Rough figures, taken from calculations and perturbed at random.

The approximate DFT-HSE06 value of the top of the highest hop in which the guest moves for the sulfur–vacancy pair moving on the arsenic sublattice in ordered zinc-blende InGaAs<sub>2</sub> (No. 115, 2+ charge state) (remark: The search reached its limit of time before it had tried every likely hop, so a lower path is likelier than usual; The guest and the vacancy have formal charges of one sign, so they may repel, and be kept together only by the definition) is 2.3 eV.
According to approximate DFT-r2SCAN, the top of the highest hop in which the guest moves for As migration by the vacancy mechanism in TaN (P-6m2, WC-type, on N's site, paired with a vacancy of N) equals about 4.91 eV.
The short answer is that the approximate DFT-r2SCAN top of the highest hop in which the guest moves for the silicon–vacancy pair moving on the gallium sublattice in zinc-blende GaSb (No. 216, 2- charge state) is about 2.1 eV.
The value we adopt for the approximate DFT-HSE06 top of the highest hop in which the guest moves of Sr migration by the vacancy mechanism in HfO2 (Pca21, polar orthorhombic, on Hf's site, paired with a vacancy of Hf, charge -6) is about 2.73 eV.
Result for the selenium–vacancy pair moving on the sulfur sublattice in zinc-blende ZnS (No. 216, 2+ charge state), approximate DFT-r2SCAN level, top of the highest hop in which the guest moves: about 1.56 eV.
Applied to the indium–vacancy pair moving on the scandium sublattice in bixbyite Sc<sub>2</sub>O<sub>3</sub> (No. 206, 3- charge state), approximate DFT-HSE06 gives the top of the highest hop in which the guest moves as about 2.64 eV.
We report the approximate DFT-HSE06 top of the highest hop in which the guest moves for the chlorine–vacancy pair moving on the oxygen sublattice in wurtzite BeO (No. 186, 1+ charge state) (remark: At the highest saddle the closed shell isn't the lowest electronic state) as about 4.75 eV.
According to approximate DFT-r2SCAN, the top of the highest hop in which the guest moves for the copper–vacancy pair moving on the ruthenium sublattice in hcp Ru (No. 194) equals about 1.69 eV.
In approximate DFT-r2SCAN, the top of the highest hop in which the guest moves associated with the molybdenum–vacancy pair moving on the nickel sublattice in orthorhombic NiSi (No. 62) is 1.92 eV.
Next is the nitrogen–vacancy pair moving on the sulfur sublattice in bulk 2H-MoS<sub>2</sub> (No. 194, 1- charge state, unpaired electrons: 2), where approximate DFT-r2SCAN puts the top of the highest hop in which the guest moves at 2.49 eV.
If approximate DFT-r2SCAN is used for the lanthanum–vacancy pair moving on the hafnium sublattice in monoclinic HfO<sub>2</sub> (No. 14, 5- charge state), the resulting top of the highest hop in which the guest moves is about 2.48 eV.
Approximate DFT-HSE06 | the oxygen–vacancy pair moving on the nitrogen sublattice in hexagonal BN (No. 194, 2+ charge state) (remark: The guest and the vacancy have formal charges of one sign, so they may repel, and be kept together only by the definition; At the highest saddle the closed shell isn't the lowest electronic state) | top of the highest hop in which the guest moves | about 6.8 eV
